formula  symmetry  case  theory  remark  result
Li5Ti4Ru3O20  I41md, #109  -  ML-r2SCAN+U  -  ΔH_f -2.09 eV per atom
ordered Ge0.5Si0.5Se2  I222, #23  (001)-oriented surface  ML-r2SCAN+rVV10  -  ionization energy 5.95 eV
bcc Nb (110) on trigonal CaMg2N2 (0001)  -  -  ML-r2SCAN+rVV10  this method failed a lab check  interfacial work of separation 1.52 J/m^2
SrCu  Fm-3m  -  ML-DFT (r2SCAN)  -  ΔH_f 0.05 eV per atom